{"compound": "C10H8N4O3S", "space_group": "P21", "method": "ML-HSE06", "estimated energy band gap [eV]": 3.63}
{"compound": "Zr₅Co₃SbAs₅(111̄) slab", "space_group": "No. 7", "method": "ML-r2SCAN", "γ_surf [J m-2]": 1.38}
{"compound": "K₆Sc₃Si₁₂S₁₀O₂₀F₃", "space_group": "No. 87", "method": "ML-r2SCAN", "estimated energy band gap [eV]": 3.78}
{"compound": "SiKTiON glass (25 at.% Si, 13.8 at.% K, 4.3 at.% Ti, 39.9 at.% O and 17.1 at.% N)", "method": "ML-r2SCAN", "remark": "a learned potential made the glass", "low-frequency dielectric constant": 7.7}
{"compound": "silver(111) deposited on magnesium iodide (0001)", "method": "ML-r²SCAN+rVV10 with HSE06 band edges", "remark": "this method failed a lab check", "Schottky barrier to the conduction band [eV]": 1.02}
{"compound": "silver copper aluminum oxide AgCuAl₂O₄", "space_group": "No. 187", "system": "T/K = 300", "method": "ML-r2SCAN", "κ_lat without phonon-isotope scattering [W/(m K)]": 42}
{"compound": "IrW/a-SiO₂ interface", "method": "ML-r2SCAN", "remark": "a learned potential made the glass; this method failed a lab check", "effective work function [eV]": 4.45}
{"compound": "β-Y(BH₄)₃", "method": "ML-HSE06", "estimated energy band gap [eV]": 5.88}
{"compound": "intermetallic Mg₅Zr₅Cr₃Ga₂", "space_group": "No. 129", "method": "ML-r2SCAN", "plasma frequency ωp [eV]": 2.71}
{"compound": "amorphous Si76Sr14Ti10 oxide", "method": "an ML model of a learned potential", "ρ [g cm⁻³]": 2.61}
{"compound": "amorphous C58Si31N11 at 3.019 g/cm³", "method": "ML-r²SCAN+rVV10", "remark": "a learned potential made the glass", "formation energy per atom (E_form) [eV atom⁻¹]": 0.19}
{"compound": "intermetallic ZrTi₉Ga₂Au₆", "space_group": "No. 156", "method": "ML-r2SCAN", "estimated energy band gap [eV]": 0.00}
{"compound": "rhodium boride RhB", "space_group": "No. 141", "system": "(110) slab", "method": "ML-r2SCAN", "electron work function [eV]": 5.15}
{"compound": "BeSb on amorphous Al2O3 with 7 O/nm² between them", "method": "ML-r2SCAN", "remark": "a learned potential made the glass", "unrelaxed work of adhesion [J m-2]": 2.79}
{"compound": "PbGeO₃(310) slab", "space_group": "No. 36", "method": "ML-r2SCAN", "ionization potential (IP) [eV]": 6.21}
{"compound": "Y₂SiOSe₄", "space_group": "No. 156", "method": "ML-r²SCAN+rVV10", "estimated energy band gap [eV]": 1.43}